Estimates, from a fitted model

Each compound, then its ML-estimated unit-cell parameter c [Å]
Zr₀.₂La₀.₈Ni₁.₇P₂ (I4/mmm): 9.75
Os₂.₄Fe₀.₆P (I4̄): 4.654
PrPdPb (P6̄2m): 4.155
YPTe (I4/mmm): 9.31
Ba₃LaNb₃S₁₂ (R3̄): 14.32
HoNiRh₄Si₂ (R3̄m): 8.08
Ag₀.₉₁Sn₀.₀₉ (P6₃/mmc): 4.730
Sc6FeS2 (P-62m): 4.171
TbCo₂Si₀.₈Ge₁.₂ (I4/mmm): 10.59
Li₂SrSnTe₄ (I4̄2m): 8.24
Nd₂LaO₂ (I4/mmm): 15.55
Be₂SnGeP₄ (I4̄): 10.65
EuGe₂P₂ (P4₂mc): 8.63
Ce₉PrSi₄ (I4/mcm): 9.57
Tb₃ReO₉N (P6₃): 6.91
LuPdSn (P6̄2m): 3.966
InSeCl (P4/nmm): 12.66
Hf₀.₀₆Zr₀.₉₄O₂ (P4₂/nmc): 6.15
Yb₇MgCo₄Ge₁₂ (P4/m): 4.426
BaCa₂Si₂O₇ (P4̄2₁m): 7.46
RbH6Fe3S2O14 (R-3m): 16.32
Sb₂Se (P3̄m1): 16.47
CaBaAl2 (P4/nmm): 13.32
DySiAu (P6₃mc): 7.26
La₂Ga₂I (P6₃/mmc): 15.54
SrFe1.71Co0.29As2 (I4/mmm): 12.70
AgB₀.₇Au₀.₃F₄ (I4/mcm): 9.88
CeFeSi₂ (P3̄m1): 6.47
Y₂Mn₃Ni₉Fe₇ (P6̄): 5.63
NaSr₄Bi₃O (I4/mcm): 12.82
Mn2As3PbH3O9 (R3m): 11.58
GdAgO₂ (I4₁/amd): 16.70